## Au14MgIn (P4/mmm)
ML-DFT (r2SCAN) results
reflectance (633 nm): 85.1 %